Values estimated by a neural network (not simulated directly):

| crystal | symmetry | theory | bulk elastic modulus [GPa] |
|---|---|---|---|
| BiIn<sub>2</sub>Te<sub>4</sub>I | Pnma | ML-r2SCAN+rVV10 | 19.6 |
| HfNb<sub>2</sub>N<sub>2</sub> | P6<sub>3</sub>/mmc | ML-DFT (PBEsol) | 266 |
| ScHfTi2P4 | P2/m | ML-r2SCAN meta-GGA | 132 |
| Mg<sub>6</sub>In<sub>2</sub>Ga | P-62m | ML-r2SCAN meta-GGA | 46.2 |
| BaTe<sub>6</sub> | P2<sub>1</sub>/m | ML-r2SCAN+rVV10 | 24.7 |
| LiIrInSn | F-43m | ML-r2SCAN+rVV10 | 123 |
| MoS3O9 | Cc | ML-r2SCAN+U | 26.7 |
| ordered Hf<sub>0.5</sub>Zr<sub>13.5</sub>Te<sub>13</sub> | Amm2 | ML-r2SCAN meta-GGA | 99 |
| RuRh<sub>36</sub>In<sub>23</sub> | R3 | ML-r2SCAN meta-GGA | 173 |
| CdHf<sub>2</sub>O<sub>7</sub> | Cmc2<sub>1</sub> | ML-r2SCAN+D4 | 140 |
| As4Se3 | R-3m | ML-r2SCAN meta-GGA | 29.5 |
| Cs<sub>2</sub>Rb<sub>3</sub>Ag<sub>5</sub>H<sub>10</sub>F<sub>20</sub> | P4<sub>2</sub>/m | ML-r2SCAN meta-GGA | 30.7 |